ML estimates for known or invented materials (not calculations).

formula	functional	remark	n-type SBH [eV]
Im-3m Nb(110) on P213 OsSi(100)	ML-r2SCAN+rVV10 with HSE06 band edges	this method failed a lab check	0.7
Cu3Sn(100)/calcium dialuminate (110) interface	ML-r2SCAN+rVV10 with HSE06 band edges	this method failed a lab check	2.5
Pm-3m BaMoO3(110) on F-43m GaN(110)	ML-r2SCAN+rVV10 with HSE06 band edges	this method failed a lab check	0.9
Zr2InN(0001)/zinc gallate (111) interface	ML-r2SCAN+rVV10 with HSE06 band edges	this method failed a lab check	-0.1
silver(110)/calcium sulfide (100) interface	ML-r2SCAN+rVV10 with HSE06 band edges	this method failed a lab check	1.0
platinum silicide (101)/tantalum pentoxide (100) interface	ML-r2SCAN+rVV10 with HSE06 band edges	this method failed a lab check	0.6
Fm-3m Au(110) on Fm-3m LiH(100), fit 2	ML-r2SCAN+rVV10 with HSE06 band edges	this method failed a lab check	1.7
SrTl(110)/sodium chloride (100) interface	ML-r2SCAN+rVV10 with HSE06 band edges	this method failed a lab check	1.3
Ti5Si4(001)/HoAuSn(100) interface	ML-r2SCAN+rVV10 with HSE06 band edges	this method failed a lab check; 4f levels left out	0.2
I4/mcm TiSb2(110) on P63/m AcBr3(10-10)	ML-r2SCAN+rVV10 with HSE06 band edges	this method failed a lab check	1.7
PrMg(110)/trigonal lanthanum oxide (0001) interface	ML-r2SCAN+rVV10 with HSE06 band edges	this method failed a lab check; 4f levels left out	1.1
titanium(10-11)/barium zirconate (100) interface	ML-r2SCAN+rVV10 with HSE06 band edges	this method failed a lab check	0.6
trinickel phosphide (110)/gadolinium oxide (110) interface	ML-r2SCAN+rVV10 with HSE06 band edges	this method failed a lab check; 4f levels left out	2.2
Pm-3m NiAl(110) on Pnnm InS(010)	ML-r2SCAN+rVV10 with HSE06 band edges	this method failed a lab check	0.7
silver(111)/MgAl2C2(0001) interface	ML-r2SCAN+rVV10 with HSE06 band edges	this method failed a lab check	1.8
aluminum(111)/iron diarsenide (010) interface	ML-r2SCAN+rVV10 with HSE06 band edges	this method failed a lab check	0.4
Fm-3m Ir(111) on F-43m GaN(110)	ML-r2SCAN+rVV10 with HSE06 band edges	this method failed a lab check	1.2
AlB2-type yttrium disilicide (10-11)/titanium dioxide (101) [I41/amd] interface	ML-r2SCAN+rVV10 with HSE06 band edges	this method failed a lab check	0.1
PdCoO2(0001)/tin dioxide (110) interface	ML-r2SCAN+rVV10 with HSE06 band edges	this method failed a lab check	0.0
P21/m MoTe2(001) on Pnma P2O5(100)	ML-r2SCAN+rVV10 with HSE06 band edges	this method failed a lab check	1.2
TmTl(110)/SmSeF(001) [P4/nmm] interface	ML-r2SCAN+rVV10 with HSE06 band edges	this method failed a lab check; 4f levels left out	-0.4
dicobalt boride (101)/Rb2PaF7(11-1) interface	ML-r2SCAN+rVV10 with HSE06 band edges	this method failed a lab check	0.8
P63/mmc NiSb(0001) on P-3m1 CaMg2Sb2(0001)	ML-r2SCAN+rVV10 with HSE06 band edges	this method failed a lab check	0.6
silver(100)/barium bismuthate (10-1) interface	ML-r2SCAN+rVV10 with HSE06 band edges	this method failed a lab check	0.0